1. 64.9SnO2-26.4Ga2O3-8.8In2O3 glass (mol%): ML-r²SCAN+rVV10 (remark: a learned potential made the glass) Young's modulus 127 GPa
2. 1L-phosphorene on an Al(110) electrode: ML-r²SCAN+rVV10 unrelaxed work of separation W_sep 0.93 J m-2
3. β-AlGaO3/β-Ga2O3 interface on β-AlIn0.25Ga0.75O3(001): an ML model of a dielectric-dependent hybrid + spin-orbit coupling (remark: this method failed a lab check) valence band offset (first layer relative to the second layer) -0.10 eV
4. Sb14W7Te79 glass: ML-r2SCAN (remark: a learned potential made the glass) static dielectric constant ε0 37.8
5. cubic ScSe(100)/hexagonal Hf(10-10) interface: ML-r²SCAN+rVV10 (remark: this method failed a lab check) separation work 2.11 J m-2
6. 1L-GeS on a Fe(110) electrode: ML-r²SCAN+rVV10 with HSE06 band edges (remark: this method failed a lab check) n-type Schottky barrier 1.09 eV
7. AlP0.625As0.375/GaP0.75As0.25 interface on In0.6875Ga0.3125P(110): ML-HSE06 + spin-orbit coupling (remark: this method failed a lab check) valence band offset (first layer relative to the second layer) -0.53 eV
8. cubic BaSe(100)/trigonal MgCl2(0001) heterointerface: ML-r²SCAN+rVV10 with HSE06 band edges valence band offset (film relative to the substrate) 4.47 eV
9. Hf2CuSn3 [P-4m2]: ML-r2SCAN K0 107 GPa
10. Cs2ZnSnTe4 [C2/c], (100) slab, from the bulk band edges: ML-r²SCAN+rVV10 E_vac − E_VBM 4.26 eV
11. CaCuSF [P4/nmm], F monovacancy (VF): ML-r²SCAN with HSE06 band edges (remark: further charges may be stable) donor level (+/0) above Ev 2.13 eV
12. Hf12ScAlC4N4 [Cmcm]: ML-r2SCAN plasma frequency 2.77 eV